# Values estimated by a neural network for known or invented materials (not simulated directly)

Q: What does ML-r2SCAN with HSE06 band edges give for a H_i center in BaAl2Sb2O7 (space group R32) (under the most favorable growth conditions for the defect) (remark: further charges may be stable)?
A: The formation energy with Fermi level in mid gap is 0.92 eV.

Q: What does ML-r2SCAN with HSE06 band edges give for an I_S center in Ag3PS4 (silver orthothiophosphate) (space group Pmn21) (under the most favorable growth conditions for the defect) (remark: further charges may be stable)?
A: The formation energy with Fermi level in mid gap is 1.77 eV.

Q: What does ML-r2SCAN+rVV10 with HSE06 band edges give for an As_i center in TiAs2O7 (titanium pyroarsenate) (space group P-3m1) (under the most favorable growth conditions for the defect) (remark: further charges may be stable)?
A: The formation energy with Fermi level in mid gap is 1.18 eV.

Task: estimate the ML-r2SCAN with HSE06 band edges result for Cd vacancy in BeCdSn2P4 (space group I-4) (in the growth that favours it most) (remark: further charges may be stable).
Answer: formation energy with Fermi level in mid gap 1.94 eV